Machine-learning estimates, not calculations

CuGaS2(110) [I-42d] deposited on TmNiSb(110) [F-43m] / estimated r2SCAN+rVV10 / interfacial work of separation: 1.4 J m⁻²
Fddd Sc2S3(001) on P42/mnm GeO2(100) / estimated r2SCAN+rVV10 / interfacial work of separation: 0.5 J m⁻²
Pm-3n Mo3Si(100) on P63/mmc Co(10-10) / estimated r2SCAN+rVV10 / interfacial work of separation: 4 J m⁻²
MoP(10-11) [P-6m2] deposited on NaMgAs(101) [P4/nmm] / estimated r2SCAN+rVV10 (remark: this method failed a lab check: work of separation) / interfacial work of separation: 1.4 J m⁻²
Ru2Si(001) [Pnma] deposited on WB2(0001) [P6_3/mmc] / estimated r2SCAN+rVV10 / interfacial work of separation: 5.2 J m⁻²
La2BiO2(103) [I4/mmm] deposited on TbNiSb(110) [F-43m] / estimated r2SCAN+rVV10 (remark: this method failed a lab check: work of separation) / interfacial work of separation: 1.4 J m⁻²
Fd-3m Si(110) on I4mm BaSrTi2O6(100) [perovskite (110)] / estimated r2SCAN+rVV10 / interfacial work of separation: 1.8 J m⁻²
LaMg(110) [Pm-3m] deposited on SiC2N4(100) [Pn-3m] / estimated r2SCAN+rVV10 (remark: this method failed a lab check: work of separation) / interfacial work of separation: 2.2 J m⁻²
Nb3Pt(100) [Pm-3n] deposited on TiGa3(112) [I4/mmm] / estimated r2SCAN+rVV10 / interfacial work of separation: 4.1 J m⁻²
Ba2BiSbO6(01-12) [R-3] deposited on Cu3TaTe4(100) [P-43m] / estimated r2SCAN+rVV10 / interfacial work of separation: 0.8 J m⁻²
Nb(100) [Im-3m] deposited on Lu(10-11) [P6_3/mmc] / estimated r2SCAN+rVV10 / interfacial work of separation: 3.6 J m⁻²
Pm-3m TbZn(111) on R-3m YOF(0001) / estimated r2SCAN+rVV10 (remark: this method failed a lab check: work of separation) / interfacial work of separation: 0.8 J m⁻²